Calculated results with some random noise added

crystal	symmetry	system	theory	remark	result
ferroelectric orthorhombic HfO₂	-	strontium–vacancy complex (Sr_Hf–V_O)	approximate hybrid DFT (HSE06)	-	(2-/-) defect level above the top of the valence band 4.71 eV
h-BN	-	aluminum–nitrogen complex (Al_B–N_B)	approximate hybrid DFT (HSE06)	some electrons of Al_B–N_B(-2) may be the host's own; the host may rearrange around Al_B–N_B(-2)	(2-/0) defect level above the top of the valence band 5.28 eV
monoclinic HfZrO₄	Pc, no. 7	aluminum–fluorine complex (Al_Hf–F_O), an ordered alloy	approximate hybrid DFT (HSE06)	-	binding energy Eb (positive = bound) for Al_Hf⁻ + F_O⁺ -> (Al_Hf–F_O)⁰ 1.09 eV
monoclinic InGaZnO₄	P2/m, no. 10	vacancy–hydrogen complex (V_Zn–Hᵢ), an ordered alloy	approximate hybrid DFT (HSE06)	the host may rearrange around v_Zn–H_i(+1)	(-/+) defect level above the top of the valence band 0.75 eV
zinc-blende ZnTe	-	diffusion of interstitial sodium, q = +1	approximate hybrid DFT (HSE06)	-	E_mig for 3D diffusion 0.79 eV
zinc-blende GaAs	F-43m	In on Ga's site next to Si on As's site	approximate hybrid DFT (HSE06)	-	binding energy Eb (positive = bound) for In_Ga⁰ + Si_As⁻ -> (In_Ga–Si_As)⁻ -0.23 eV
2H-MoS2	P63/mmc	C on S's site next to Ta on Mo's site	approximate hybrid DFT (HSE06)	-	binding energy Eb (positive = bound) for EF at midgap 0.06 eV
wurtzite AlN	P6₃mc, no. 186	yttrium–vacancy complex (Y_Al–V_Al)	approximate hybrid DFT (HSE06)	Y_Al–v_Al can rearrange into a lower defect; v_Al can rearrange into a lower defect	binding energy Eb (positive = bound) for Y_Al⁰ + V_Al²⁻ -> (Y_Al–V_Al)²⁻ 0.94 eV
4H-SiC	P6₃mc, no. 186	hydrogen–hydrogen complex (Hᵢ–Hᵢ)	approximate hybrid DFT (HSE06)	-	binding energy Eb (positive = bound) for EF at the CBM -0.14 eV
zircon-type ZrSiO₄	-	diffusion of interstitial indium, q = +1	approximate hybrid DFT (HSE06)	-	barrier to migration in the [0 0 1] direction 0.09 eV
bixbyite Y₂O₃	-	vacancy-mediated carbon diffusion on the oxygen sublattice, q = 0	approximate DFT (r2SCAN)	-	E_mig for 3D diffusion 2.5 eV
diamond cubic Si	Fd-3m, no. 227	bismuth–carbon complex (Bi_Si–Cᵢ)	approximate hybrid DFT (HSE06)	the host may rearrange around Bi_Si–C_i(0); the host may rearrange around Bi_Si–C_i(-1)	(-/0) defect level above the top of the valence band 1.02 eV